1. K2PtRh2O6 in C2/m: ML-DD-RSH-CAM with spin-orbit coupling estimated energy gap 4.34 eV
2. OsAg$_{2}$Ir$_{2}$Pt in P4mm, No. 99, (001) facet: ML-RPBE RPBE adsorption energy of CO -0.39 eV
3. ZrW3 in R-3m, (0001) surface: ML-DFT (r2SCAN) work function Φ 3.09 eV
4. BeCu deposited on Si(111): ML-r2SCAN with HSE06 band edges (remark: this method failed a lab check) Schottky barrier to the conduction band 0.58 eV
5. AuCu on AlAs(001): ML-r2SCAN with HSE06 band edges (remark: this method failed a lab check) Schottky barrier to the conduction band 1.03 eV
6. Ge$_{2}$Te$_{3}$ in P2$_{1}$3, No. 198, evaluated at temperature T = 300 K: ML-r2SCAN+rVV10 κ$_{L}$ (isotopically pure) 0.33 W m⁻¹ K⁻¹
7. LaYC$_{3}$ in I4/mmm, No. 139: ML-DFT (r2SCAN) compression modulus 101 GPa
8. Ag2SnGeS4 in Pmn21, Mn on Sn's site: ML-hybrid DFT (HSE06) (remark: further charges may be stable) (0/−) charge transition level above the VBM 1.62 eV